We note that Mg₃Sb₁.₉₉S₀.₀₁ has an ML-estimated Poisson's ratio ν of 0.33.

We note that Ca2CoH6 has an ML-estimated bulk modulus B of 80 GPa.

We note that CoIn₂O₆Ti (P2₁/c, no. 14) has an ML-estimated band gap of 3.0 eV.

We note that Co₂Fe₂O₁₄Sc₄Te has an ML-estimated thermal conductivity of 2.4 W/(m K).

We note that CaH₂Na₂O₉S₂ has an ML-estimated highest optical phonon frequency of 2041 cm-1.

We note that Al₃O₂₀RbTa₆ has an ML-estimated average atomic volume of 12.5 Å³.

We note that CaCoIrO₆ has an ML-estimated Poisson's ratio ν of 0.25.

We note that Li₀.₁₃Ag₀.₈₇GaSe₂ has an ML-estimated band gap of 1.8 eV.